bixbyite Ga2O3 (110) surface
functional: ML-r²SCAN
ionization potential: 7.03 eV

Ca2Fe2Sb2O9 [P1]
functional: ML-r2SCAN, quasi-harmonic to first order
r²SCAN orientation-averaged coefficient of linear thermal expansion at room temperature: 8.8 ppm/°C

monolayer WSi2N4 on TiN(110)
functional: ML-r2SCAN+rVV10
unrelaxed work of adhesion: 0.68 J/m²

Ta9Fe2CuO24 [P21, #4]
functional: ML-GW (G0W0 from r2SCAN)
predicted electronic band gap: 1.22 eV

Mg5IrAu2 (110) surface [Pbam, #55]
functional: ML-DFT-LDA
work function Φ: 3.80 eV

Y3Tl10Hg5Cl18F11 [P21], Tl migration by the vacancy mechanism, charge: 1, path: the easiest
functional: ML-HSE06 on a learned potential's paths
migration barrier: 0.67 eV

half-Heusler NbIrSn
functional: ML-r²SCAN
effective mass of electrons: 0.275 mₑ

Pt4Ge5 [P63/mmc, #194]
functional: ML-r2SCAN+rVV10
modulus of rigidity (G): 43.7 GPa

BaPd3ZnPb4 [P6/mmm, #191]
functional: ML-r²SCAN
bulk modulus K: 59 GPa

Hf8Ir18N15O5 (210) surface [I4/m, #87]
functional: ML-r²SCAN
work function Φ: 4.61 eV

PdHg(101) (P4/mmm)/RbI(100) (Fm-3m) contact
functional: ML-r2SCAN+rVV10 with HSE06 band edges
remark: this method failed a lab check
electron Schottky barrier: 2.14 eV

Y10Cu2P3Se5S [C2, #5]
functional: ML-r²SCAN
bulk modulus K: 81 GPa

Cr(110)–1L Bi2Te3 interface
functional: ML-r2SCAN+rVV10
unrelaxed work of adhesion: 3.39 J/m²

Rb6NiPt2C6 (001) surface [P42/m, #84], from the bulk band edges
functional: ML-r²SCAN
ionization potential: 1.81 eV

amorphous Ge40As51Te9
functional: ML-r2SCAN+rVV10
remark: a learned potential made the glass
Young's modulus of elasticity: 44.1 GPa

monolayer Bi2Te3 on TaSe2
functional: ML-r2SCAN+rVV10 with HSE06 band edges
remark: this method failed a lab check
electron Schottky barrier: 0.32 eV

AgAl5Se8 [C2, #5]
functional: ML-r²SCAN
modulus of rigidity (G): 21.8 GPa

MgCd2ZnSe4 [I-4, #82], nitrogen replacing selenium (N_Se)
functional: ML-r2SCAN+rVV10 with HSE06 band edges
remark: further charges may be stable
charge-state transition level (1-/0) referenced to the VBM: 0.32 eV

Sc2GeMnO [R-3m]
functional: ML-r²SCAN
plasma frequency ωp: 2.00 eV

Gd3NbO7 [C2221], (011) surface, from the bulk band edges
functional: ML-HSE
ionization potential: 7.05 eV

Cu2Ni3S4 [P-3m1, #164]
functional: ML-r2SCAN+rVV10
predicted electronic band gap: 0.00 eV

Co2MnSn(100) (Fm-3m)/BaSnF6(10-10) (R-3) contact
functional: ML-r2SCAN+rVV10 with HSE06 band edges
remark: this method failed a lab check
electron Schottky barrier: 0.97 eV

O2NP [I-42d]
functional: ML-r²SCAN
effective mass of electrons: 1.70 mₑ

MnPtSi [P-62m]
functional: ML-r²SCAN
modulus of rigidity (G): 61 GPa

Ga2AsP [P-4m2], As on Ga's site, in the growth that favours it most
functional: ML-r2SCAN with HSE06 band edges
remark: further charges may be stable
defect formation enthalpy with the Fermi energy at midgap: 1.75 eV

Zr3Pt [I-4, #82]
functional: ML-r²SCAN
bulk modulus K: 122 GPa

amorphous 66.7SiO2-9.3La2O3-16.4ZrO2-7.7TiO2 (mol%)
functional: ML-r2SCAN+rVV10
remark: a learned potential made the glass
formation energy per atom: -3.23 eV atom⁻¹

MoIr3 on 6H-SiC(000-1)
functional: ML-r2SCAN with HSE06 band edges
remark: this method failed a lab check
electron Schottky barrier: 0.88 eV

Zn2FeSbO6 [R3, #146]
functional: ML-HSE06, on the structure from r2SCAN
ε_inf: 4.51

interface of AlSb0.5625As0.4375 with ZnTe0.5Se0.5 grown on InP(001)
functional: ML-HSE06 + spin-orbit coupling
remark: this method failed a lab check
valence band discontinuity ΔEv (positive if higher in AlAs0.4375Sb0.5625): 0.52 eV

MgZr11Ti3Co9 [R3m, #160]
functional: ML-r²SCAN
plasma frequency ωp: 1.87 eV

MgNiSi2O6 [I41/acd, #142]
functional: ML-r2SCAN+U
effective mass of electrons: 17.4 mₑ